# Approximate values from a learned model for materials that may not exist

When amorphous ScZnInO$_x$ (Sc:Zn:In = 57:30:13) is calculated with ML-r2SCAN+rVV10 (remark: a learned potential made the glass), the formation energy per atom is -2.9 eV per atom.
When amorphous BTiZrO$_x$ (B:Ti:Zr = 52:41:7) is calculated with ML-r2SCAN+rVV10 (remark: a learned potential made the glass), the formation energy per atom is -2.9 eV per atom.
We ran ML-r2SCAN+rVV10 on amorphous Al-Si-Y-O-N (cation ratio Al:Si:Y = 41:41:18, N/(N+O) = 0.05) (remark: a learned potential made the glass) and found that its formation energy per atom is -3.1 eV per atom.
When amorphous Nb65Sn27In8 oxide is calculated with ML-r2SCAN+rVV10 (remark: a learned potential made the glass), the formation energy per atom is -2.5 eV per atom.
When amorphous Zr57Cu36Al7 is calculated with ML-DFT (r2SCAN) (remark: a learned potential made the glass), the formation energy per atom is -0.1 eV per atom.
We ran ML-r2SCAN+rVV10 on amorphous BiWTiO$_x$ (Bi:W:Ti = 57:23:20) (remark: a learned potential made the glass) and found that its formation energy per atom is -2.0 eV per atom.
When amorphous Co63Nb17B20 is calculated with ML-DFT (r2SCAN) (remark: a learned potential made the glass), the formation energy per atom is 0.0 eV per atom.
We ran ML-r2SCAN+rVV10 on amorphous Zr71Mo23Hf6 oxide (remark: a learned potential made the glass) and found that its formation energy per atom is -3.3 eV per atom.
When amorphous Mo–Co–Si–N (67 at.% Mo, 20 at.% Co, 9 at.% Si and 4 at.% N) is calculated with ML-DFT (r2SCAN) (remark: a learned potential made the glass), the formation energy per atom is 0.1 eV per atom.
When amorphous Nb–B–N–H (18 at.% Nb, 17 at.% B, 15 at.% N and 50 at.% H, density 2.380 g/cm³) is calculated with ML-r2SCAN+rVV10 (remark: a learned potential made the glass), the formation energy per atom is -0.3 eV per atom.
We ran ML-r2SCAN+rVV10 on amorphous Y–In–Te (59 at.% Y, 15 at.% In and 26 at.% Te) (remark: a learned potential made the glass) and found that its formation energy per atom is -0.8 eV per atom.
We ran ML-r2SCAN+rVV10 on amorphous Se51Ge27Te22 (remark: a learned potential made the glass) and found that its formation energy per atom is -0.1 eV per atom.
We ran ML-r2SCAN+rVV10 on amorphous TeNbTiO$_x$ (Te:Nb:Ti = 60:27:13) (remark: a learned potential made the glass) and found that its formation energy per atom is -1.9 eV per atom.
When amorphous Ag42Sb24Se34 is calculated with ML-r2SCAN+rVV10 (remark: a learned potential made the glass), the formation energy per atom is 0.0 eV per atom.
When amorphous CoTa (atomic ratio Co:Ta = 75:25) is calculated with ML-DFT (r2SCAN) (remark: a learned potential made the glass), the formation energy per atom is 0.0 eV per atom.
When amorphous Fe–Si–B (53 at.% Fe, 14 at.% Si and 33 at.% B) is calculated with ML-DFT (r2SCAN) (remark: a learned potential made the glass), the formation energy per atom is 0.0 eV per atom.